Within ML-r2SCAN meta-GGA, CaSc2Al2Sn4 [C2/m] is found to have a visible light transmittance of a 10 nm film of 19 %.
Within ML-r2SCAN meta-GGA, cubic Mn4Fe [No. 198] is found to have a visible light transmittance of a 10 nm film of 20 %.
tetragonal Y4CuIn3 [No. 123] was studied in ML-r2SCAN meta-GGA, where its visible light transmittance of a 10 nm film equals 22 %.
Within ML-r2SCAN meta-GGA, rhombohedral Y8NSe3Te3 [No. 166] is found to have a visible light transmittance of a 10 nm film of 51 %.
hexagonal Si3Fe3AgAs2 [No. 189] was studied in ML-r2SCAN meta-GGA, where its visible light transmittance of a 10 nm film equals 22 %.
tetragonal MgHf2Pd2 [No. 127] was studied in ML-r2SCAN meta-GGA, where its visible light transmittance of a 10 nm film equals 26 %.
Within ML-r2SCAN meta-GGA, cubic Zr2MoAu [No. 225] is found to have a visible light transmittance of a 10 nm film of 19 %.
Within ML-r2SCAN meta-GGA, monoclinic Sc2Pt2InAl3 [No. 8] is found to have a visible light transmittance of a 10 nm film of 26 %.